Properties predicted by machine learning for real and hypothetical materials (not calculations)

With ML-r²SCAN+rVV10 with HSE06 band edges, we obtain for antimony trisulfide (100) covered by zinc germanium nitride (100) a ΔEv (ZnGeN2 relative to Sb2S3) of -0.82 eV. Calculations on I4/mmm Sr2ZnN2(001) on P42/mnm TiO2(100) with ML-r²SCAN+rVV10 with HSE06 band edges yield a ΔEv (Sr2ZnN2 relative to TiO2) of 2.53 eV.